Estimates, from a fitted model

Columns: ML-estimated enthalpy of formation ΔH_f [eV/atom]; ML-estimated bulk modulus [GPa]; ML-estimated coefficient of thermal expansion [10⁻⁶/K]; ML-estimated Debye characteristic temperature [K]
Rb$_3$Pt$_2$Br$_3$O$_{13}$ | -0.71, 27.9, 35.2, 210
HgHCl | -0.40, 14.2, 35.2, 120
V$_{0.89}$Ti$_{0.11}$O$_2$ | -2.57, 155, 9.7, 560
N$_3$O | 0.37, 8.1, 35.0, 210
K$_2$Fe$_2$P$_2$Cl$_2$O$_{15}$ | -1.48, 31.6, 20.2, 340
BiS0.07Se0.93I | -0.36, 23.0, 22.3, 130
NbAl$_{1.17}$Co$_{0.83}$ | -0.42, 177, 9.5, 470
HoBrO | -3.29, 46.6, 16.8, 230
FeBi | 0.14, 58, 17.1, 200
Sb$_6$Te$_7$ | -0.12, 38.2, 16.7, 170
Gd3In2 | -0.56, 52, 14.2, 190
SrSiF6 | -3.81, 52, 20.8, 370
CsI$_2$ | -1.21, 9.4, 46.5, 99
orthorhombic NaFeH$_2$CO$_5$ (Imma, no. 74) | -1.54, 58, 15.8, 440
NaZnN | -0.23, 80, 20.0, 460
LaIn$_3$Se$_6$ | -1.05, 49.6, 13.9, 210